# Learned estimates of DFT results

Compound; Symmetry; Functional; Remark; Highest-frequency Γ mode without LO–TO splitting [cm⁻¹]
aluminum monotelluride; P-3m1; ML-r2SCAN+rVV10; without LO-TO splitting; 443
ordered Cs2SiTe1.5Se1.5; P-1; ML-r²SCAN; without LO-TO splitting; 460
FeLi2MgO4; P2/c; ML-r2SCAN+U; without LO-TO splitting; 651
ordered Mg0.8Hg0.2S; C2/m; ML-r2SCAN+rVV10; without LO-TO splitting; 351